RhPSe [P213], F on Se's site | ML-HSE06 (remark: further charges may be stable) | donor level (0/+1) above Ev 1.54 eV
Mg5 Se1 Te4 [I4/mmm], Vac_Se | ML-r²SCAN with HSE06 band edges (remark: further charges may be stable) | donor level (0/+1) above Ev 1.39 eV